| crystal | theory | interfacial energy [J m-2] |
|---|---|---|
| PdSi on BeTe(110) | ML-r²SCAN | 0.98 |
| AlSb (110) covered by PdIn | ML-r²SCAN | 0.46 |
| Si (001) covered by Nb3Rh, with segregated B | ML-r²SCAN | 0.13 |
| Ga2AsP (110) covered by Cr3Si | ML-r²SCAN | 2.00 |